monoclinic UAg<sub>2</sub>LiS<sub>4</sub> (100) (P2/m) by ML-DFT (r2SCAN) => valence band maximum below the vacuum level 5.22 eV
monoclinic InMnKCl<sub>4</sub> (P2<sub>1</sub>/m) by ML-hybrid DFT (HSE06) => predicted E<sub>gap</sub> 4.18 eV
monoclinic Li<sub>2</sub>SeS<sub>3</sub> (Cc) by ML-DFT (r2SCAN) => effective mass of holes 1.33 mₑ
tetragonal IrBaTe<sub>2</sub> (P4/nmm) by ML-DFT (r2SCAN) => formation energy per atom -0.90 eV/atom